# Properties predicted by machine learning

Compound; Symmetry; Case; Theory; Remark; Result
Sr7Pb2Ta2N6; C2/c; -; ML-r2SCAN+rVV10; -; bare plasma frequency ω_pl 1.5 eV
MgIn2Co2PtC2; Cm; -; ML-r2SCAN; -; bare plasma frequency ω_pl 3.3 eV
beryllium sulfide; F-43m; N atom occupying a S lattice site (N_S); ML-r2SCAN with HSE06 band edges; further charges may be stable; (0/−1) thermodynamic transition level above the valence band edge 0.5 eV
AlBO3; R-3c; interstitial B, in the growth that favours it most; ML-r2SCAN with HSE06 band edges; further charges may be stable; formation energy with the Fermi level at midgap 5.9 eV
LiSc9Sb5Te5(010) surface; P2/c; -; ML-r2SCAN; -; surface energy per unit area 0.5 J/m^2
Sr3SbAs; Pmm2; -; ML-HSE06 with spin-orbit coupling; -; estimated E_gap 1.2 eV
Y3Al5O12; Ia-3d; Cl on O's site, in the growth that favours it most; ML-r2SCAN with HSE06 band edges; further charges may be stable; formation energy with the Fermi level at midgap 1.3 eV
CaTaCr2Ge4Ru; P63/mmc; (10-10) surface; ML-RPBE; -; RPBE ΔE_ads(*H) -0.4 eV
InGaAs (In content 93.75%)/InP heterojunction, coherently strained to (110)-oriented InP; -; -; ML-HSE06+SOC; this method failed a lab check; CBO (InP − In0.9375Ga0.0625As) 0.4 eV
orthorhombic YAlO3(100) on tetragonal CuInSe2(110); -; -; ML-r2SCAN+rVV10 with HSE06 band edges; -; VBO (YAlO3 − CuInSe2) -3.2 eV
vanadium dioxide chloride(001) surface; P4/n; from the bulk band edges; ML-r2SCAN; -; valence band maximum below the vacuum level 8.3 eV
CsCl-type PrHg(110) covered by hexagonal NbN(10-10); -; -; ML-r2SCAN+rVV10; this method failed a lab check; work of separation 2.2 J/m^2
Sm4N2Se2S; C2/m; -; ML-HSE06; -; optical permittivity ε_opt 6.3
Li12Ga4C; P4/mmm; -; ML-r2SCAN; -; bare plasma frequency ω_pl 5.2 eV
Ni4Nb2O9; Pbcn; -; ML-r2SCAN+U; -; E_f -2.0 eV/atom
NiSr on amorphous HfSiO4; -; -; ML-r2SCAN; a learned potential made the glass; unrelaxed work of separation 2.0 J/m^2
BiF3; Cmcm; -; ML-r2SCAN; -; bulk modulus 78 GPa
V3Rh/CdSe(0001) stack; -; -; ML-r2SCAN; -; specific interfacial energy 0.9 J/m^2
ZrRu2/AlN(0001) stack; -; -; ML-r2SCAN with HSE06 band edges; this method failed a lab check; Schottky barrier Φ_n 2.9 eV
indium monoselenide; R3m; I atom occupying a Se lattice site (I_Se), under the most favorable growth conditions for the defect; ML-r2SCAN+rVV10 with HSE06 band edges; further charges may be stable; formation energy with the Fermi level at midgap 0.7 eV
interface between Au(111) and orthorhombic perovskite-type CaZrO3(001); -; -; ML-r2SCAN+rVV10; this method failed a lab check; work of separation 0.8 J/m^2
SnBiPSe; R3m; neutral P vacancy (V_P), P-rich regime; ML-r2SCAN; -; formation energy 1.2 eV
ThLa2Sn3; Pbcm; (011) surface; ML-r2SCAN; -; surface energy per unit area 0.9 J/m^2
Ta2FePtSn2; I-42d; Al atom occupying a Sn lattice site (Al_Sn); ML-r2SCAN with HSE06 band edges; further charges may be stable; (+1/0) thermodynamic transition level above the valence band edge 0.1 eV
C15H11UO4; P-1; -; ML-r2SCAN+rVV10; -; estimated E_gap 1.7 eV
RhTi electrode on Al2O3, with 4.5 interfacial O atoms per nm²; -; -; ML-r2SCAN; a learned potential made the glass; unrelaxed work of separation 3.0 J/m^2
MgTiLa2N4; Imma; magnesium–lanthanum anti-site defect pair, charge: 0; ML-r2SCAN; -; site-exchange energy for two neighboring atoms 1.3 eV
Ag2Al2Te3Se; C2; Cr atom occupying an Al lattice site (Cr_Al); ML-HSE06; further charges may be stable; (0/−1) thermodynamic transition level above the valence band edge 0.8 eV
AcInS2(101) surface; P21/m; -; ML-r2SCAN; -; valence band maximum below the vacuum level 4.6 eV
RuB2/Ge(110) stack; -; -; ML-r2SCAN; -; specific interfacial energy 1.2 J/m^2
PtTeSb; C2/m; -; ML-r2SCAN; -; E_f -0.4 eV/atom
GeHf2O6(001) surface; C2/m; -; ML-r2SCAN+rVV10; -; valence band maximum below the vacuum level 7.4 eV